Estimates for ideal, clean interfaces

Calculations on β-BaCu4S3 (010) on a tetragonal KrF2 (101) substrate with ML-r²SCAN+rVV10 yield a W_sep of 2.4 J m-2.